Values estimated by a neural network (not first-principles results)

Within ML-r2SCAN+rVV10 with HSE06 band edges, monoclinic zirconium tritelluride (001) deposited on monoclinic hafnium trisulfide (001) (remark: this method failed a lab check) is found to have an electron barrier of 0.53 eV.
Within ML-DFT (r2SCAN), AlSn7Pt4 (Amm2) is found to have an energy of formation of -0.44 eV/atom.
Within ML-DFT (r2SCAN), the (121) surface of K2NaAlAs2 (Ibam) is found to have an ionization energy of 2.98 eV.
Within ML-r2SCAN+rVV10 with HSE06 band edges, the 1L-ZrS2/silver(111) interface (remark: this method failed a lab check) is found to have an electron barrier of 0.29 eV.
Within ML-RPBE, the cubic InPd6Bi (111) surface (Fm-3m, cubic) is found to have an adsorption energy of OH by RPBE of 0.57 eV.
melt-quenched amorphous arsenic-selenium-sulfur (6 at.% As, 88 at.% Se and 6 at.% S) was studied in ML-r2SCAN+rVV10 (remark: a learned potential made the glass), where its Young's modulus equals 11.6 GPa.
Within ML-HSE06 + spin-orbit coupling, an In0.5625Al0.1875Ga0.25P/In0.875Al0.125As0.25P0.75 heterostructure grown on InAs(001) (remark: this method failed a lab check) is found to have a hole barrier from the first layer into the second of 0.04 eV.
Within ML-HSE06 + spin-orbit coupling, In0.8125Al0.125Ga0.0625As/In0.3125Ga0.6875As0.75P0.25 on GaAs(001) (remark: this method failed a lab check) is found to have an electron barrier from the first layer into the second of 0.27 eV.
monolayer WSSe (Se side down) on Al(100) was studied in ML-r2SCAN+rVV10, where its unrelaxed work of separation equals 0.37 J/m².
Within ML-PBEsol + spin-orbit coupling, orthorhombic NiSBr (Pmmn, orthorhombic) is found to have a phonon-limited resistivity at 300 K of 37.9 μΩ cm.
Within ML-DFT (r2SCAN), a film of gadolinium disilicide on 6H-SiC(0001) is found to have an interface energy of 1.52 J/m².
Substitutional lanthanum on the mercury site in monoclinic Ti3Al2VHg2O12 (Cm, monoclinic) was studied in ML-r2SCAN with HSE06 band edges (remark: further charges may be stable), where its transition level above valence band (+1/0) equals 1.36 eV.
the monoclinic La4CoC (001) surface (P2/m, monoclinic) was studied in ML-RPBE, where its adsorption energy of OH by RPBE equals -2.03 eV.
the IrBe/a-SiO2 interface was studied in ML-DFT (r2SCAN) (remark: a learned potential made the glass; this method failed a lab check), where its effective work function equals 4.34 eV.
monoclinic Mg2Ge3O8 (C2/m, monoclinic) was studied in ML-r2SCAN, quasi-harmonic to first order, where its mean linear thermal expansion at 300 K by r2SCAN equals 6.6 10⁻⁶/K.
monoclinic Ti3Nb2Zn (P21/m, monoclinic) was studied in ML-DFT-PBEsol, where its phonon-limited resistivity at 300 K equals 119 μΩ cm.
Within ML-r2SCAN+rVV10, an isolated La solute atom in rhombohedral Bi (R-3m, rhombohedral) is found to have a heat of solution from its element of -1.31 eV.
Within ML-DFT (r2SCAN), LaNi3 on H-terminated diamond(111) is found to have an interface energy of -0.21 J/m².
the 1L-MoSSe (Se side down)/lead(110) interface was studied in ML-r2SCAN+rVV10 with HSE06 band edges (remark: this method failed a lab check), where its electron barrier equals 0.55 eV.
V5Si3 on GaN(000-1) was studied in ML-r2SCAN with HSE06 band edges (remark: this method failed a lab check), where its electron barrier equals 0.61 eV.
Within ML-optB88-vdW, Sc4Be3Hg9Se18 (P-1) is found to have a predicted band gap of 0.67 eV.
Within ML-r2SCAN+rVV10, amorphous tantalum niobium oxide (Nb/(Ta+Nb) = 0.22) (remark: a learned potential made the glass) is found to have a density of 6.70 g/cm³.
Within ML-r2SCAN+rVV10, the (103) surface of BeB2S4 (I-4) is found to have a surface energy of 0.87 J/m2.
P63/mmc Ti2AlC(0001) on F-43m BP(100) was studied in ML-r2SCAN+rVV10 (remark: this method failed a lab check), where its work of separation equals 4.58 J/m².